Wherever a method is named below, the value is a machine-learned estimate of what it would give, not a calculation or measurement. Some random noise has been added.

Applied to Li on Ge(100) with the B_i defect at the interface (remark: an idealized interface), estimated r2SCAN meta-GGA gives the dopant segregation energy (best interface site relative to the semiconductor interior, negative if the interface is preferred) as -3.00 eV.
The predicted interfacial work of separation for CuZn(110) in contact with GaN(10-10) across an interface containing nitrogen at a coverage of 0.19 ML (remark: not checked against measurements), using estimated r2SCAN meta-GGA, is 1.4 J/m2.
Using estimated r2SCAN meta-GGA, we find that the relaxed film-substrate work of separation for the Rh(111)-on-MoN(10-11) interface carrying oxygen at 0.65 monolayer coverage (remark: not checked against measurements) is 0.7 J/m2.
Turning to germanium occupying one Si site at the a-HfTiO<sub>4</sub>/Si(100) interface (remark: an idealized interface; a learned potential made the glass), the estimated r2SCAN meta-GGA segregation energy (minimum dopant energy over interface sites minus its energy within the semiconductor) amounts to about -0.20 eV.
The binding energy (positive if they attract) (between neutral defects) for a Fe–H defect pair (Fe_Ge–H_i) in Ge (germanium), according to estimated HSE06 hybrid DFT, is about 2.3 eV.
For substitutional F neighboring Cu at an interstitial site (F_Si–Cu_i) in diamond cubic silicon, the estimated HSE06 hybrid DFT binding energy (positive if they attract) (between neutral defects) is about 2.39 eV.
Estimated HSE06 hybrid DFT binding energy (positive if they attract) (between neutral defects) for Au at a substitutional site adjacent to Al at a substitutional site in Si: about 0.7 eV.
This section concerns interstitial iron at the interface between Al and Ge(100) (remark: an idealized interface), whose bulk-to-interface segregation energy in estimated r2SCAN meta-GGA is -4.0 eV.
